ML estimates for materials that may not exist (not first-principles results)

According to ML-r²SCAN and r²SCAN+rVV10, InGeS$_3$ in P-31m, No. 162 has a static k value of 11.4.
At the ML-HSEsol level, Cu$_9$GaTa$_2$S$_6$O$_6$ in C2/m, No. 12 shows a static k value of 10.8.
At the ML-r²SCAN, with HSE06's ε∞ level, Ba2CaIrO6 in C2/m shows a static k value of 20.0.
According to ML-PBEsol+U, Ru$_3$Mn$_4$Ba$_5$Se$_9$O$_{12}$ in C2, No. 5 has a static k value of 17.5.
According to ML-r²SCAN and r²SCAN+rVV10, Bi$_3$AsSe$_3$ in P2$_1$/m, No. 11 has a static k value of 121.
At the ML-HSEsol level, In$_2$Hg$_3$S$_2$Cl$_4$ in C2/m, No. 12 shows a static k value of 13.7.
At the ML-r²SCAN+rVV10 and HSE06 level, Li$_3$La$_2$BiO$_6$ (lithium lanthanum bismuth oxide) in P2$_1$/m, No. 11 shows a static k value of 24.0.
According to ML-HSE06, Mg2Sc2O5 in R3m has a static k value of 12.4.
According to ML-r²SCAN+U and HSE06, SrVF$_6$ (strontium vanadium fluoride) in P-1, No. 2 has a static k value of 11.2.
At the ML-r²SCAN and r²SCAN+rVV10 level, YPSe3S in P-1 shows a static k value of 8.8.
According to ML-r²SCAN and HSE06, Rb3K2PuO6 in C2/c has a static k value of 9.7.
At the ML-r2SCAN level, Zn$_2$VMg$_4$LiSi$_3$P$_{10}$ in P-4, No. 81 shows a static k value of 12.4.
At the ML-r²SCAN+U and HSE06 level, MnAu$_2$F$_8$ (manganese gold fluoride) in P2$_1$/c, No. 14 shows a static k value of 4.94.
At the ML-r2SCAN level, NiKBrO$_6$ in P312, No. 149 shows a static k value of 7.7.
According to ML-r2SCAN, KRbGeH6O6 in P-3m1 has a static k value of 6.24.
According to ML-r²SCAN+U and HSE06, Ba$_7$Mn$_4$O$_{12}$ (barium manganese oxide) in P2$_1$/c, No. 14 has a static k value of 16.5.